Surrogate-model predictions

According to ML-HSE06, a complex of Ga substituting for Si and substitutional Ta on the Si sublattice in silicon has a binding energy (attraction positive) for Ga_Si(-1) + Ta_Si(+1) → Ga_Si–Ta_Si(0) of 0.74 eV. According to surrogate HSE06, one Na atom in an interstitial position paired with the Br_O substitutional defect at nearest-neighbour distance in MgO (Fm-3m) has a binding energy (positive if they attract) (between neutral defects) of 1.1 eV. According to ML-predicted HSE06, the Be_La-F_O complex in hexagonal La2O3 (remark: shallow levels aren't counted) has a ε(+2/+1) above the valence band maximum of 0.96 eV. At the ML-predicted HSE06 level, a nearest-neighbor pair of a V_N vacancy and iodine on the nitrogen site in wurtzite AlN (P63mc) shows an association energy for I_N(0) + v_N(-1) → I_N–v_N(-1) of 2.25 eV. At the surrogate r2SCAN level, migration of interstitial Ru in LiTaO3 (R3c) (rhombohedral, charge 0) shows a hopping barrier for long-range diffusion of 1.37 eV. According to surrogate HSE06, an interstitial Na atom directly beside one In atom in place of a host Hf atom in monoclinic HfO2 (P21/c) has a binding energy (positive if they attract) (In_Hf(-1) + Na_i(+1) → In_Hf–Na_i(0)) of 0.51 eV. At the surrogate HSE06 level, a complex of carbon replacing a nitrogen atom and a Na_i interstitial in wurtzite GaN shows a binding energy for all-neutral constituents of 3.06 eV. At the ML-HSE06 level, a nearest-neighbor pair of silicon at a zirconium site and sulfur at an oxygen site in monoclinic ZrO2 shows a binding energy of the pair in charge state +6 of 2.3 eV. According to estimated HSE06, the C-on-O substitution immediately neighbouring a single Lu atom replacing Si in α-quartz SiO2 has a binding energy (positive if they attract) (C_O(-1) + Lu_Si(-1) → C_O–Lu_Si(-2)) of -0.77 eV. At the ML-HSE06 level, Sb on the C sublattice and O substituting for C side by side in 4H-SiC (P63mc) shows a E_B (neutral) of 1.38 eV. According to estimated HSE06, the V_Ge-C_i complex in zinc-blende SiGe (an ordered alloy) (remark: shallow levels aren't counted) has a location of ε(-1/-2) above the valence band edge of 0.85 eV. At the ML-HSE06 level, a complex of chlorine at a phosphorus site and a silicon atom occupying a phosphorus site in zinc-blende InP (F-43m) shows a complex binding energy with E_F at mid-gap of 0.55 eV. At the surrogate HSE06 level, a single Mo atom replacing Ga with the Ba_Ga substitutional defect as its nearest neighbour in β-Ga2O3 shows an association energy for Ba_Ga(0) + Mo_Ga(+3) → Ba_Ga–Mo_Ga(+3) of 0.25 eV. At the surrogate HSE06 level, the W_Y-F_i pair in cubic Y2O3 shows a binding energy of the pair in charge state -1 of 0.28 eV. At the surrogate HSE06 level, a nearest-neighbor pair of a Mn_i interstitial and La at a Ga site in zinc-blende GaSb (F-43m) shows a charge-neutral pair binding energy of 0.18 eV. According to ML-predicted r2SCAN, interstitial I with charge +1 in fluorite CaF2 has a migration barrier of 1.14 eV. At the ML-HSE06 level, one Te atom in place of a host Zn atom next to the Ti-on-Zn substitution in zinc-blende ZnTe (remark: shallow levels aren't counted) shows a thermodynamic charge transition level (0/-1) from the valence band of 1.57 eV. At the ML-HSE06 level, tantalum on the silicon site next to a vacant nitrogen site in β-Si3N4 (P63/m) (remark: shallow levels aren't counted) shows a ε(+1/0) above the valence band maximum of 1.64 eV. At the surrogate HSE06 level, Mo in place of one Zn atom next to S in place of one O atom in wurtzite ZnO (P63mc) shows a complex binding energy with E_F at mid-gap of -0.04 eV. At the surrogate HSE06 level, an interstitial Mn atom and the S-on-C substitution side by side in diamond shows a binding energy with pair and constituents neutral of 3.07 eV. According to ML-estimated HSE06, B on Zr's site next to S on O's site in HfZrO4 (Pc) (an ordered alloy) has a binding energy (positive if they attract) (B_Zr(-1) + S_O(0) → B_Zr–S_O(-1)) of 1.86 eV. At the surrogate r2SCAN level, the 0 state of Ta_i in MoS2 (P63/mmc) (bulk 2H) shows a migration barrier of 1.51 eV. At the ML-predicted HSE06 level, the Li_i defect paired with Pt on the Ge sublattice at nearest-neighbour distance in germanium (remark: shallow levels aren't counted) shows a transition level above valence band (0/-1) of 0.43 eV. At the estimated r2SCAN level, the Ga_Ge–V_Ge complex carrying total charge -5 in GeO2 (rutile) shows a migration enthalpy of 2.31 eV.